formula & space group & case & functional & result \\
\hline
Al$_{2}$La$_{2}$SrO$_{7}$ & Cmcm, no. 63 & single Sr ↔ La site swap, charge: 0 & ML-r2SCAN & ΔE for site exchange of a nearby atom pair 0.85 eV \\
CoCu2Al3 & P4/mmm & - & ML-r2SCAN & E$_{f}$ -0.35 eV atom⁻¹ \\